Task: estimate the ML-r²SCAN result for HfZr7Mn12Al7 (P4bm).
Answer: incompressibility 89 GPa

Q: What does ML-r²SCAN give for Mg2ZnLa3 (P-3m1, No. 164)?
A: The incompressibility is 37.8 GPa.

Task: estimate the ML-r²SCAN result for RuCo3Ga6Sc2Zr4 (Cmcm, No. 63).
Answer: incompressibility 127 GPa

Task: estimate the ML-r²SCAN result for Cu12SrBaO8 (P3121, No. 152).
Answer: incompressibility 67 GPa

Q: What does ML-r²SCAN give for Zn8Al4MgO15 (Pc, No. 7)?
A: The incompressibility is 151 GPa.

Q: What does ML-r2SCAN+U give for Ni5MgAs6O24 (P2/m, No. 10)?
A: The incompressibility is 117 GPa.

Q: What does ML-r2SCAN+rVV10 give for TiU2K2S6 (C2/m, No. 12)?
A: The incompressibility is 43.1 GPa.

Q: What does ML-r2SCAN+rVV10 give for MgTlSb (P4/nmm)?
A: The incompressibility is 28.4 GPa.

Task: estimate the ML-r2SCAN+U result for AlFeNi2O6 (R3, No. 146).
Answer: incompressibility 215 GPa

Q: What does ML-r²SCAN give for Ag7W (Fm-3m, No. 225)?
A: The incompressibility is 118 GPa.

Task: estimate the ML-r²SCAN result for Ti4Zn3CaO12 (R3, No. 146).
Answer: incompressibility 191 GPa

Task: estimate the ML-r²SCAN result for NiNb4S8 (P63mc).
Answer: incompressibility 80 GPa